Machine-learning estimates for materials that may not exist (not first-principles results)

La<sub>5</sub>Cu<sub>4</sub>Zn (P4/mmm, tetragonal) by ML-r²SCAN -> imaginary part of the dielectric function at 633 nm 16.3
MgZrBi (P4/nmm, tetragonal) by ML-r²SCAN -> imaginary part of the dielectric function at 633 nm 17.5
ZrIrZn<sub>2</sub> (Pmmn, orthorhombic) by ML-r²SCAN -> imaginary part of the dielectric function at 633 nm 23.3
Ba<sub>15</sub>Mg<sub>21</sub>Zn<sub>7</sub>Ga<sub>2</sub>Au<sub>2</sub> (R-3m, rhombohedral) by ML-r²SCAN -> imaginary part of the dielectric function at 633 nm 14.4
Cu6InBi (P-6m2) by ML-r²SCAN -> imaginary part of the dielectric function at 633 nm 17.9
Mo<sub>6</sub>Pd<sub>7</sub>Mg<sub>16</sub> (Fm-3m, cubic) by ML-r²SCAN -> imaginary part of the dielectric function at 633 nm 22.9
Zr<sub>3</sub>Cu<sub>2</sub>In (P4/mmm, tetragonal) by ML-r²SCAN -> imaginary part of the dielectric function at 633 nm 17.9
La2Tl26Ag5Pd5 (Amm2) by ML-r²SCAN -> imaginary part of the dielectric function at 633 nm 20.9